# Surrogate-model predictions

formula  method  remark  effective gate work function φm,eff [eV]
TiHf/a-Al₂O₃ stack  ML-DFT-r2SCAN  a learned potential made the glass; this method failed a lab check  3.68